Estimated by a model fitted to DFT

NiAl(110) on La-ended La2SiO5(010) (X1 oxyorthosilicate structure) by estimated r2SCAN+rVV10 (remark: this method failed a lab check: a work of adhesion's change between two substrates) -> W$_{sep}$ 1.51 J/m²
C2/c SnNb$_{2}$O$_{6}$(100) on I-42d AgAlTe$_{2}$(101) by estimated r2SCAN+rVV10 -> W$_{sep}$ 0.45 J/m²
P63/mmc Ti2AlC(0001) on Fd-3m PrMg2(100) by estimated r2SCAN+rVV10 -> W$_{sep}$ 2.7 J/m²
Sn(100) on ScPO4(100) (zircon structure) by estimated r2SCAN+rVV10 (remark: this method failed a lab check: a work of adhesion's change between two substrates) -> W$_{sep}$ 0.4 J/m²
C2/m CuAl(11-2) on Pm-3m CsBr(110) by estimated r2SCAN+rVV10 (remark: this method failed a lab check: work of separation) -> W$_{sep}$ 0.57 J/m²
I4/mmm Bi$_{2}$O$_{2}$Se(101) on P6$_{3}$/mmc ScAl$_{3}$C$_{3}$(0001) by estimated r2SCAN+rVV10 -> W$_{sep}$ 2.02 J/m²
Pm-3m CuAu$_{3}$(100) on P2$_{1}$/c Ca$_{3}$WO$_{6}$(10-1) by estimated r2SCAN+rVV10 (remark: this method failed a lab check: work of separation) -> W$_{sep}$ 1.24 J/m²
Pnma YCuS$_{2}$(100) on P6$_{3}$/m Ba$_{4}$Ta$_{2}$O$_{9}$(10-10) by estimated r2SCAN+rVV10 -> W$_{sep}$ 0.84 J/m²
P6/mmm TaB$_{2}$(10-11) on Ccce AuSn$_{4}$(001) by estimated r2SCAN+rVV10 -> W$_{sep}$ 1.25 J/m²
P3121 AlAsO4(0001) on P-3m1 BaMg2Sb2(0001) by estimated r2SCAN+rVV10 -> W$_{sep}$ 1.61 J/m²
Fm-3m LiI(110) on Pm-3m CsPbBr$_{3}$(110) by estimated r2SCAN+rVV10 -> W$_{sep}$ 0.3 J/m²
P6$_{3}$/mcm Zr$_{5}$Al$_{3}$C(0001) on R-3m RbSmSe$_{2}$(0001) by estimated r2SCAN+rVV10 (remark: this method failed a lab check: work of separation) -> W$_{sep}$ 0.57 J/m²
Pnma Co$_{2}$Si(101) on I-42d AgInS$_{2}$(110) by estimated r2SCAN+rVV10 (remark: this method failed a lab check: work of separation) -> W$_{sep}$ 2.11 J/m²
Pnma LaLuO$_{3}$(100) on I4/mcm KN$_{3}$(112) by estimated r2SCAN+rVV10 -> W$_{sep}$ 0.86 J/m²
Pm-3m VTc(110) on Pnma LaInO$_{3}$(001) by estimated r2SCAN+rVV10 (remark: this method failed a lab check: work of separation) -> W$_{sep}$ 2.98 J/m²
Pnnm RuP$_{2}$(101) on Pa-3 PtP$_{2}$(100) by estimated r2SCAN+rVV10 -> W$_{sep}$ 3.42 J/m²
P63/mmc Zn(0001) on Pm-3m PrHg(111) by estimated r2SCAN+rVV10 -> W$_{sep}$ 1.75 J/m²
I4/mmm In(101) on C2/m Ni$_{3}$Sn$_{4}$(001) by estimated r2SCAN+rVV10 -> W$_{sep}$ 1.42 J/m²
Pnma NiGe(101) on Cmcm LaRh(010) by estimated r2SCAN+rVV10 -> W$_{sep}$ 2.55 J/m²
TaN-terminated Ta$_{2}$N(−12−11)/CoAl(110) interface by estimated r2SCAN+rVV10 (remark: this method has passed no lab check, and failed one on pairs that react) -> W$_{sep}$ 3.93 J/m²
P6$_{3}$/mmc MnSb(10-11) on P6/mmm LaCu$_{2}$(10-11) by estimated r2SCAN+rVV10 -> W$_{sep}$ 2.15 J/m²
P6$_{3}$/mmc PtSb(10-10) on Pm-3m HoRh(110) by estimated r2SCAN+rVV10 -> W$_{sep}$ 2.14 J/m²
I-43d Y2C3(110) on Fm-3m Rb2O(110) by estimated r2SCAN+rVV10 (remark: this method failed a lab check: work of separation) -> W$_{sep}$ 1.39 J/m²
C2/c Pd$_{5}$B$_{2}$(201) on Pbcn V$_{2}$C(010) by estimated r2SCAN+rVV10 -> W$_{sep}$ 3.9 J/m²